Machine-learning estimates, not calculations

Diffusion of the Cl(O)-V(O) complex in tetragonal zirconium oxide (P4_2/nmc, No. 137) (charge state +1) was studied in ML-r2SCAN meta-GGA, where its migration barrier equals 2.42 eV.
Interstitial Ta diffusion in zinc-blende ZnTe (F-43m, No. 216) (charge state +3) was studied in ML-estimated r2SCAN meta-GGA, where its migration barrier equals 1.54 eV.